## PdTe2Cl2 (R-3, #148)
ML-r2SCAN+rVV10 results
hole effective mass along c: 1.23 m₀

## ytterbium chromite (YbCrO3) (P6_3cm, #185)
ML-r2SCAN+U results
hole effective mass along c: 7.1 m₀

## ordered Ga0.5Al0.5PSe4 (P222, #16)
ML-r2SCAN+rVV10 results
hole effective mass along c: 2.41 m₀

## AgPaTiO5 (C2/c)
ML-r2SCAN results
hole effective mass along c: 3.3 m₀